These calculated values have been blurred a little, so none is exact

With approximate HSE06, we obtain for a S_O substitution beside Fe replacing a Ga atom in β-Ga2O3 (remark: Fe_Ga–S_O(+4) may not be converged) a CBM-referenced depth of ε(+4/+2) of 2.99 eV.
Calculations on O substituting for N with the Be-on-B substitution as its nearest neighbour in h-BN with approximate HSE06 (remark: at or just beyond a band edge in HSE06) yield a depth of the 0/-1 level below the CBM of -0.06 eV.